Surrogate-model predictions

Compound, Method, Interface separation energy [J/m2]
P63/mmc Cd(0001) on Pm-3n V3Sn(100), ML-estimated r²SCAN+rVV10, 2.08
tetragonal GeO2(110) covered by SrY2O4(001), ML-estimated r²SCAN+rVV10, 1.18